# Learned estimates of DFT results for possibly hypothetical materials

| compound | space group | case | functional | remark | result |
|---|---|---|---|---|---|
| BCaIO6 | P-31c | - | ML-r2SCAN shifted to the HSE06 gap | - | ideal solar conversion efficiency of a 0.5 micron thick PV cell without phonon-assisted absorption 0.0 % |
| AlZn3Ag5BiPd2 | R3m | - | ML-r²SCAN | - | optical dielectric constant (real part, 633 nm) -12.1 |
| Ho2Te4O11 | C2/c | (100) surface | ML-r²SCAN | - | scalar surface stress ½ Tr f (positive if tensile) 0.28 N/m |
| AgAuGa4 | P2/c | (102) face | ML-r2SCAN+rVV10 | - | scalar surface stress ½ Tr f (positive if tensile) 0.85 N/m |
| PtRh2Te4 | Fd-3m | - | ML-r²SCAN | - | lightness (L*) 76.5 |
| GaPt6Ti | R-3m | - | ML-r²SCAN | - | average volume per atom 15.0 Å3/atom |
| ordered CdSn0.5Si0.5As2 | I-4 | Sn-on-Cd antisite (SnCd), growth conditions giving the lowest defect formation energy | ML-r2SCAN with HSE06 band edges | further charges may be stable | formation energy in the +1 charge state with the Fermi level at the valence band maximum 0.42 eV |
| beta-BiKSe2 | - | - | ML-r2SCAN+rVV10 | - | Debye characteristic temperature from the first moment of the phonon spectrum 202 K |
| Mo2N(001)/ScBO3(10-14) | - | - | ML-r2SCAN+rVV10 | - | shortest distance across the interface 2.11 angstrom |
| Ag3Ca2La9Mg | R3 | - | ML-r²SCAN | - | ε″ (interband, 3 eV) 6.63 |
| S4Sc3 | Pm-3m | - | ML-r²SCAN | - | modulus of elasticity 141 GPa |
| BaLi2Se4Ti | I-42m | - | ML-r²SCAN | - | ionic permittivity 5.3 |
| Mo3NaO9W | Pnma | - | ML-r2SCAN+U shifted to the HSE06 gap | - | energy at which direct absorption first reaches 10 per micrometre 1.39 eV |
| SrZn2(AsO4)2 | P21/c | Eu on Sr's site | ML-DD-RSH-CAM | further charges may be stable | (1+/0) donor level below the conduction band 3.04 eV |
| B6N | R-3m | at 300 kelvin | ML-r²SCAN | - | phonon thermal diffusivity Dph 84 mm²/s |
| C9H11As3S2 | P-1 | - | ML-r2SCAN+rVV10 | - | E(VB) − E(VB−1) 0.096 eV |
| Al2HfO5 | P1 | - | ML-r2SCAN + SOC | - | spin splitting ΔEVB 3.91 meV |
| Hg2K3Pd | Pnma | - | ML-r²SCAN | - | elastic constant C11 23 GPa |
| O16Sr2Zr7 | R-3 | - | ML-r²SCAN | - | width of the largest phonon bandgap 24 cm⁻¹ |
| Mo3PdTa6W2 | C2/m | - | ML-r²SCAN | - | daylight transmission at 10 nm thickness 16.5 % |
| (NH4)4(HTeOCl3)(HTeCrO5Cl3)(CrO4) | P1 | - | ML-r2SCAN + SOC | - | conduction-band spin splitting 9.1 meV |
| La3S2Sc3SiTe3 | C2/m | - | ML-r²SCAN | - | absorptance averaged over the solar spectrum in the opaque limit 61.9 % |
| RbF(100) on a CuGaSe2(101) substrate, fit 2 | - | - | ML-r2SCAN+rVV10 with HSE06 band edges | - | conduction band offset ΔEc (positive if lower in CuGaSe2) 3.50 eV |
| ordered AlSb0.75As0.25 | I-42m | - | ML-r2SCAN+rVV10 and r2SCAN | - | maximum shear piezoelectric coefficient d 1.93 pC/N |